Sr2Sc2S5 in P21/c / ML-DFT-r2SCAN / electronic permittivity 5.6
C2/m Ta2Te3(20-1) on R-3m LaCuO2(01-12) / ML-r2SCAN+rVV10 with HSE06 band edges (remark: this method failed a lab check) / electron barrier 2.7 eV